Machine-learning estimates, not calculations

1. trigonal Ti$_2$O (10$\bar{1}$0)/B2 ErMg (100) junction: ML-estimated r2SCAN+rVV10 work per unit area to separate the interface into two free surfaces 3.06 J/m2
2. monoclinic Co$_2$Al$_9$ (001)/cubic TaC (100) junction: ML-estimated r2SCAN+rVV10 work per unit area to separate the interface into two free surfaces 2.27 J/m2
3. monoclinic CoGe (001)/monoclinic Al$_2$O$_3$ (100) junction: ML-estimated r2SCAN+rVV10 (remark: this method failed a lab check: work of separation) work per unit area to separate the interface into two free surfaces 1.03 J/m2
4. hexagonal Pt$_2$Ge (10$\bar{1}$0)/cubic Ta$_3$Al$_2$C (100) junction: ML-estimated r2SCAN+rVV10 work per unit area to separate the interface into two free surfaces 4.73 J/m2
5. orthorhombic AgCu$_2$PS$_4$ (010)/rhombohedral RbLaO$_2$ (0001) junction: ML-estimated r2SCAN+rVV10 work per unit area to separate the interface into two free surfaces 0.32 J/m2
6. Sr (001) in contact with rutile-type SiO$_2$ (110): ML-estimated r2SCAN+rVV10 (remark: this method failed a lab check: a work of adhesion's change between two substrates) reversible work per unit area to separate the interface into two free surfaces 1.33 J/m2
7. I-42d ZnSiAs2(100) on Pna21 ZnGeN2(010): ML-estimated r2SCAN+rVV10 work per unit area to separate the interface into two free surfaces 1.14 J/m2
8. tetragonal WB (001)/rhombohedral AgScO$_2$ (01$\bar{1}$2) junction: ML-estimated r2SCAN+rVV10 (remark: this method failed a lab check: work of separation) work per unit area to separate the interface into two free surfaces 1.89 J/m2